Estimates, from a fitted model

Columns: ML-estimated bandgap [electron volts]; ML-estimated mean atomic volume [Å³]
Tb4AlSbS9, 2.22 21.9
RbAlW2O6, 1.46 12.68
B2Ba2MnOS6, 2.90 22.4
MgZnSO, 3.93 15.92
Ni0.85Mg0.15C2O2, 2.96 13.87
Cs2TeAs2O8, 4.06 18.75
Li2FeIrO6, 0.37 9.84
cubic Ag3TiTe3.87Se0.13 (No. 215), 0.83 30.0
Cs2Sn3(AsS5)2, 2.38 28.1
Ag3B6BrO13, 2.68 11.43
Cd2GaH7O10, 3.77 9.73
ZnSc2S2.81Se1.19, 1.84 21.5
Bi2S0.3Se2.7, 0.42 28.1
Ga2GeO5, 5.33 11.76
V2O4.8S0.2, 1.38 12.39
Cm Ge3As3Pt, 0.65 20.0
Ag7.2Tl0.8TeSe6, 0.68 23.4
Li0.95Ga0.05Zn0.13Ge1.87N3, 3.73 11.28
As0.38P0.62, 0.22 20.5
Rb3NaTcMo2O10, 2.11 16.82
Rb3PS4, 3.62 30.1
C2/m Eu0.3Ba1.7CaAl2As4, 0.93 26.8
Pnma In2PbSe4, 1.08 25.9
KYb(PS3)2, 1.87 23.5
BaLi4S8SiBi2, 1.89 21.6
Tl0.45In0.8Sn0.55Se2, 1.25 27.6
La3GaGe0.5S6.2Se0.8, 2.54 23.6
Cs2RuO3, 0.85 20.9
SmErS3, 2.22 22.5
CrClO2, 1.52 17.60
orthorhombic BaGdSi2S6 (No. 26), 3.35 23.3
YbEr4InS9, 1.81 22.4